Properties predicted by machine learning for possibly hypothetical materials (not simulated directly)

compound & symmetry & method & hole–LO-phonon Fröhlich coupling α$_{h}$ \\
\hline
Si$_{2}$S$_{3}$ & Pnma & ML-r2SCAN+rVV10 and r2SCAN & 0.82 \\